# Neural-network predictions for materials that may not exist (not first-principles results)

compound & symmetry & case & theory & remark & result \\
\hline
cubic Ge(100) covered by orthorhombic Pd₇Se₄(110) & - & - & ML-r2SCAN+rVV10 with HSE06 band edges & this method failed a lab check & n-type barrier height 0.68 eV \\
Mg2ScTaN4 & P2/m & - & ML-r2SCAN meta-GGA & - & hole effective mass 0.66 mₑ \\
tetragonal Pb₂ZrTiO₆(110) [perovskite (100)]/hexagonal BN(0001) stack & - & - & ML-r2SCAN+rVV10 with HSE06 band edges & - & valence band offset ΔE_v (positive if lower in BN) 1.06 eV \\
TiGe₂/GaAs(110) Schottky junction & - & - & ML-r2SCAN meta-GGA & - & energy per unit interface area 0.98 J/m^2 \\
TlScPa₂O₈ & No. 82 & - & ML-r2SCAN meta-GGA & - & electron band mass 1.55 mₑ \\
FrHF₂ & No. 140 & - & ML-HSE06 hybrid DFT & - & predicted E_g 7.83 eV \\
indium orthovanadate & No. 141 & antisite vanadium on the indium sublattice, in the growth regime where the defect forms most readily & ML-r2SCAN with HSE06 band edges & further charges may be stable & energy of defect formation with the Fermi level at the gap centre 0.58 eV \\
crystalline Zr₃Hf/HfSiO₄ stack & - & - & ML-r2SCAN meta-GGA & a learned potential made the glass & W_sep (unrelaxed) 3.15 J/m^2 \\
amorphous Zr57Hf43 oxynitride with 32% N & - & - & ML-r2SCAN+rVV10 & a learned potential made the glass & energy of formation -3.01 eV per atom \\
ThMnCoSn₂ & No. 129 & - & ML-r2SCAN meta-GGA & - & predicted E_g 0.00 eV \\
wurtz-stannite Cu₂CdSiS₄(110) on cubic HfO₂(111) & - & - & ML-r2SCAN+rVV10 & this method failed a lab check & work of interfacial separation 0.50 J/m^2 \\
glassy silicon aluminum oxynitride (Si₀.₇₁Al₀.₂₉O₁.₄₆₇N₀.₂₅₉) & - & - & ML-r2SCAN+rVV10 & a learned potential made the glass & energy of formation -2.68 eV per atom \\